| crystal | symmetry | theory | states at Fermi level [per eV per atom] |
|---|---|---|---|
| Ca4ZrBi2W2 | I4/mcm | ML-r2SCAN meta-GGA | 0.472 |